Properties predicted by machine learning for materials that may not exist (not calculations)

Ni8PdP2 (nickel palladium phosphide) (space group P-1)
functional: ML-GGA-PBEsol
bulk resistivity at room temperature: 27 μΩ·cm

Zn5Pd2Se5O4 (space group R3c)
functional: ML-G0W0 with spin-orbit coupling
estimated bandgap energy: 0.7 eV

Pd2Si (0001) covered by Pd (001)
functional: ML-r²SCAN+rVV10
remark: this method failed a lab check
work of separation: 3.5 J m⁻²

ZnMoF6 (space group Fmmm)
functional: ML-r²SCAN
conduction-band effective mass: 12 mₑ

La14InSn intermetallic (space group P4/mmm)
functional: ML-r²SCAN
bulk resistivity at room temperature: 127 μΩ·cm

AlSb/AlGaSb (87.5% Al), pseudomorphic on InP(001)
functional: ML-HSE06 + SOC
remark: this method failed a lab check
conduction band offset Ec(Al0.875Ga0.125Sb) − Ec(AlSb): 0.0 eV

YIrSi (yttrium iridium silicide) (space group Pnma)
functional: ML-r²SCAN
bulk modulus B0: 154 GPa

GaGe2 (space group Pnnm), (001) surface
functional: ML-r²SCAN
surface energy: 0.7 J m⁻²